Calculated results with some random noise added

* β-Ga2O3 (C2/m), Al on Ga's site next to Li on Ga's site: approximate HSE06 binding energy (positive if they attract) (Al_Ga(0) + Li_Ga(+1) → Al_Ga–Li_Ga(+1)) 0.3 eV
* alpha-quartz SiO2 (P3221), substitutional C on the O site and C substituting for O side by side: approximate HSE06 binding energy (positive if they attract) (Fermi level at mid-gap) 4.62 eV
* wurtzite GaN, single S atom replacing N with O substituting for N as its nearest neighbour: approximate HSE06 binding energy (positive if they attract) (Fermi level at mid-gap) -0.32 eV
* silicon, nearest-neighbour pair of the Si vacancy and one Te atom in place of a host Si atom: approximate HSE06 (remark: the host may rearrange around v_Si(-2)) binding energy evaluated at the conduction band's bottom 2.92 eV
* α-Al2O3, nearest-neighbor pair of Zn at an Al site and C at an Al site: approximate HSE06 (remark: C_Al–Zn_Al(-6) has rearranged away from the named sites; the host may rearrange around C_Al–Zn_Al(-6); C_Al–Zn_Al(-6) may not be converged; the host may rearrange around C_Al(-3)) complex binding energy, C_Al(-3) + Zn_Al(-1) + 2 e⁻ → C_Al–Zn_Al(-6) 2.28 eV
* diamond, boron substituting for carbon beside arsenic on the carbon site: approximate HSE06 Fermi-level-dependent binding energy at the valence band's top 1.11 eV
* hexagonal La2O3 (P-3m1), F on O's site next to a vacancy of La: approximate HSE06 (remark: the host may rearrange around F_O–v_La(0); F_O–v_La can rearrange into a lower defect; the host may rearrange around v_La(-1)) binding energy of the 0 complex 0.42 eV
* bixbyite In2O3, Hf_In substitution paired with substitutional Mg on the In sublattice: approximate HSE06 (remark: the host may rearrange around Mg_In(+1)) Fermi-level-dependent binding energy at the host's own trapped hole's level 0.04 eV
* HfZrO4 (Pc), one Ga atom in place of a host Hf atom and one Sr atom in place of a host Hf atom side by side, an ordered alloy: approximate HSE06 (remark: the host may rearrange around Ga_Hf–Sr_Hf(0)) complex binding energy for total charge 0 0.85 eV
* wurtzite AlN, 1NN complex of a single B atom replacing Al with Ca at a site normally held by Al: approximate HSE06 stabilization energy of the pair in B_Al(0) + Ca_Al(-1) → B_Al–Ca_Al(-1) 0.39 eV
* 4H-SiC, missing C atom beside Cl in place of one C atom: approximate HSE06 (remark: Cl_C–v_C(+5) may not be converged) binding energy at E_F = the valence band's top -1.75 eV
* m-HfO2, Ca_Hf-Ca_Hf complex: approximate HSE06 binding energy for E_F pinned at the conduction band's bottom -0.83 eV
* InGaZnO4 (P2/m), Al substituting for Ga next to a V_Zn vacancy, an ordered alloy: approximate HSE06 (remark: the host may rearrange around Al_Ga–v_Zn(+1); a lower state of Al_Ga–v_Zn(+1) may be missing; Al_Ga–v_Zn can rearrange into a lower defect; the host may rearrange around v_Zn(+1); a lower state of v_Zn(+1) may be missing) equilibrium binding energy at the valence band's top -0.22 eV
* rock-salt MgO, Na_Mg-Ti_Mg pair: approximate HSE06 binding energy (positive if they attract) (Na_Mg(-1) + Ti_Mg(0) → Na_Mg–Ti_Mg(-1)) 0.11 eV
* B4 ZnO, nearest-neighbor pair of a Li_i interstitial and Ag on the Zn site: approximate HSE06 binding energy, neutral complex from neutral partners 2.02 eV
* β-Si3N4, complex of the C-on-N substitution and B occupying one Si site at nearest-neighbour separation: approximate HSE06 binding energy of the complex formed via B_Si(0) + C_N(+1) + h⁺ → B_Si–C_N(+2) 1.2 eV